Machine-learning estimates, not calculations

[estimated HSE06 hybrid DFT] monoclinic Ga2O3, V_Ga-B_Ga pair (remark: shallow levels aren't counted): triple acceptor level (2-/3-) above Ev = 2.21 eV